ML-r2SCAN+U gives Ga₂Mo₂O₁₂TbY (Pc, monoclinic) a shear modulus G of 82 GPa.
ML-r2SCAN gives FeTiN2 (P4/nmm) a shear modulus G of 119 GPa.
ML-r2SCAN gives Cr₃Pd₂Ti (P6/mmm, hexagonal) a shear modulus G of 64 GPa.
ML-r2SCAN gives Ca₃Mg₄Zn₂₅ (Fmmm, orthorhombic) a shear modulus G of 40.6 GPa.
ML-r2SCAN predicts that Ba6Ga6Cu2Au3 (P21/m) has a shear modulus G of 14.4 GPa.
ML-r2SCAN predicts that HfN₃V₅ (I4̄3m, cubic) has a shear modulus G of 129 GPa.
ML-r2SCAN gives Pt₅SiTi (P4₂/nmc, tetragonal) a shear modulus G of 96 GPa.
ML-r2SCAN predicts that C₅HfW₄ (P6̄m2, hexagonal) has a shear modulus G of 243 GPa.
ML-r2SCAN gives O₆WZn₃ (P6₃/mcm, hexagonal) a shear modulus G of 45.6 GPa.
ML-r2SCAN gives Co₂Ge₃La₃N₃Ni₄ (Cmmm, orthorhombic) a shear modulus G of 71 GPa.
ML-r2SCAN gives Cu₇O₁₆Sn₈Y (P1, triclinic) a shear modulus G of 19.8 GPa.
ML-r2SCAN+rVV10 predicts that Br₂SZn (C2, monoclinic) has a shear modulus G of 7.2 GPa.